Estimated by a model fitted to DFT

estimated HSE run on monoclinic HfO2 (P21/c), Mg on Hf's site next to interstitial Mn (remark: shallow levels aren't counted) finished: E(2+/+) - E_VBM = 2.05 eV